# Learned estimates of DFT results (not calculations)

- Zr6AsSb2 [P-62m]: ML-DFT (r2SCAN) speed of sound (longitudinal) 5.11 km s⁻¹
- Sr2TeRhO6 [Cmcm]: ML-DFT (r2SCAN) speed of sound (longitudinal) 5.76 km s⁻¹
- Cr2Nb5Al [I4/mmm]: ML-DFT (r2SCAN) speed of sound (longitudinal) 5.70 km s⁻¹
- C16H18Cl2N2O10Pd [P-1]: ML-r2SCAN+rVV10 speed of sound (longitudinal) 3.61 km s⁻¹
- NaFeBr3 [C2/c]: ML-r2SCAN+U+rVV10 speed of sound (longitudinal) 3.00 km s⁻¹
- YMo3Fe4O12 [Im-3]: ML-r2SCAN+U speed of sound (longitudinal) 7.27 km s⁻¹
- BaSc2IrO6 [P2_1/c]: ML-DFT (r2SCAN) speed of sound (longitudinal) 5.39 km s⁻¹
- Cs2RbTlF6 [Fm-3m]: ML-DFT (r2SCAN) speed of sound (longitudinal) 3.20 km s⁻¹
- C8H16Sr2O14 [P-1]: ML-r2SCAN+rVV10 speed of sound (longitudinal) 4.71 km s⁻¹
- DyNb2SiC [Cmcm]: ML-DFT (r2SCAN) speed of sound (longitudinal) 5.99 km s⁻¹
- Rb3ScO3 [C2/m]: ML-DFT (r2SCAN) speed of sound (longitudinal) 3.73 km s⁻¹
- W6NCl17 [C2]: ML-r2SCAN+U+rVV10 speed of sound (longitudinal) 2.48 km s⁻¹
- Si10F22O4SeSn2 [P-1]: ML-r2SCAN+rVV10 speed of sound (longitudinal) 3.00 km s⁻¹
- Cu2InSn [P4/mmm]: ML-DFT (r2SCAN) speed of sound (longitudinal) 3.77 km s⁻¹
- SrLaY2Ru [P4/mmm]: ML-DFT (r2SCAN) speed of sound (longitudinal) 3.73 km s⁻¹
- Tl2CdBr4 [Pbam]: ML-r2SCAN+rVV10 speed of sound (longitudinal) 2.32 km s⁻¹
- MgCr10Cu3Sn2Se20 [R-3]: ML-DFT (r2SCAN) speed of sound (longitudinal) 4.40 km s⁻¹
- Ba3Rh4Ni2 [C2/m]: ML-DFT (r2SCAN) speed of sound (longitudinal) 3.64 km s⁻¹
- CeTh7O16 [Fm-3m]: ML-DFT (r2SCAN) speed of sound (longitudinal) 5.75 km s⁻¹
- C9H8Ag4 [P4_2/n]: ML-r2SCAN+rVV10 speed of sound (longitudinal) 3.63 km s⁻¹
- BiGaTeO6 [P-31c]: ML-DFT (r2SCAN) speed of sound (longitudinal) 5.80 km s⁻¹
- SrRh12B6 [C2/m]: ML-DFT (r2SCAN) speed of sound (longitudinal) 5.81 km s⁻¹
- Ca2Pt5K2 [P4/mmm]: ML-DFT (r2SCAN) speed of sound (longitudinal) 3.34 km s⁻¹
- CaAg2As2P2O12 [P4/nbm]: ML-DFT (r2SCAN) speed of sound (longitudinal) 5.75 km s⁻¹
- La4Mg4Sn8Pd5 [R-3m]: ML-DFT (r2SCAN) speed of sound (longitudinal) 4.12 km s⁻¹
- Zn2NiWO6 [P2_1/c]: ML-r2SCAN+U speed of sound (longitudinal) 6.17 km s⁻¹
- CuS4 [C2/m]: ML-r2SCAN+rVV10 speed of sound (longitudinal) 3.78 km s⁻¹
- MgNi4Si [Cmmm]: ML-DFT (r2SCAN) speed of sound (longitudinal) 6.30 km s⁻¹
- Pu4GeSe3 [P2/c]: ML-DFT (r2SCAN) speed of sound (longitudinal) 3.42 km s⁻¹
- Ca2Pd3SiSn4 [P-4m2]: ML-DFT (r2SCAN) speed of sound (longitudinal) 3.85 km s⁻¹
- La10ScCr7Bi14Sb4 [I4/mmm]: ML-r2SCAN+rVV10 speed of sound (longitudinal) 3.52 km s⁻¹
- InAsO4 [C2/m]: ML-DFT (r2SCAN) speed of sound (longitudinal) 5.74 km s⁻¹